Predictions of a model fitted to DFT for known or invented materials (not calculations)

ML-r2SCAN meta-GGA run on face-centered cubic Pd, dilute limit of Fe doping finished: solution energy E_sol (elemental solute reference) = -0.81 eV